Estimates for ideal, clean interfaces

Crystal	Theory	Remark	W_sep [J m⁻²]
hexagonal Ti(0001) with a pyrite-type PdAs₂(111) overlayer	estimated r2SCAN+rVV10	-	3.87
Fddd RuGa2(111) on P21/c Ba2TiO4(001)	estimated r2SCAN+rVV10	-	1.12
cubic BaSe(100) with a tetragonal WSi₂(001) overlayer	estimated r2SCAN+rVV10	this method failed a lab check: work of separation	0.83
cubic AlAs(110) with a tetragonal NbP(001) overlayer	estimated r2SCAN+rVV10	this method failed a lab check: work of separation	2.63
enargite Cu₃AsS₄(010) with a hexagonal MoC(101̄1) overlayer	estimated r2SCAN+rVV10	this method failed a lab check: work of separation	2.93
cubic ZnS(110) with a hexagonal Mo₂GaC(101̄0) overlayer	estimated r2SCAN+rVV10	this method failed a lab check: work of separation	0.69
I4/mmm Ca4As2O(001) on Pnma BaH2(011)	estimated r2SCAN+rVV10	-	0.76
rhombohedral Cs₂O(101̄4) with a cubic LaRu₂(110) overlayer	estimated r2SCAN+rVV10	this method failed a lab check: work of separation	1.59
Ti(0001)/KMgF₃(110) (cubic perovskite type)	estimated r2SCAN+rVV10	this method failed a lab check: a work of adhesion's change between two substrates	1.02
antifluorite Li₂O(111) with a Ruddlesden-Popper Ca₃Ti₂O₇(110) overlayer	estimated r2SCAN+rVV10	-	0.82
Fm-3m TaN(100) on P63/mmc Nb4AlC3(0001)	estimated r2SCAN+rVV10	-	3.65
monoclinic SrNb₂O₆(011) with a hexagonal NiSb(101̄1) overlayer	estimated r2SCAN+rVV10	this method failed a lab check: work of separation	1.11
orthorhombic CaCl₂(100) with a cubic NbO(100) overlayer	estimated r2SCAN+rVV10	this method failed a lab check: work of separation	0.85
orthorhombic Pb₃O₄(110) with an orthorhombic Ag₃Sn(100) overlayer	estimated r2SCAN+rVV10	this method failed a lab check: work of separation	0.75
Cmmm Ta5B6(010) on Fd-3m TiW(100) [bcc (100)]	estimated r2SCAN+rVV10	-	5.41
P4/nmm HfSiS(001) on Fm-3m Cu(111)	estimated r2SCAN+rVV10	-	1.18
cubic Dy₂O₃(110) with an A15 Nb₃Au(110) overlayer	estimated r2SCAN+rVV10	this method failed a lab check: work of separation	2.44
antifluorite K₂Te(110) with a trigonal TiS₂(0001) overlayer	estimated r2SCAN+rVV10	-	0.36
Pt(001)/WO₂(111) (tugarinovite type)	estimated r2SCAN+rVV10	this method has passed no lab check, and failed one on pairs that react	2.22
cubic Nb₃Al₂C(100) with a monoclinic NbSb₂(201̄) overlayer	estimated r2SCAN+rVV10	-	2.19
P-3m1 SrMg2Bi2(0001) on R-3m RbSmSe2(10-14)	estimated r2SCAN+rVV10	-	0.66
cubic Ni₃Ge(111) with a hexagonal Hf₃Al₃C₅(0001) overlayer	estimated r2SCAN+rVV10	-	3.7
tetragonal Ni₃P(100) with an orthorhombic Cu₂SnTe₃(010) overlayer	estimated r2SCAN+rVV10	-	1.63
tetragonal Cu₂ZnGeS₄(001) with an anti-ThCr2Si2-type Gd₂BiO₂(101) overlayer	estimated r2SCAN+rVV10	this method failed a lab check: work of separation	0.97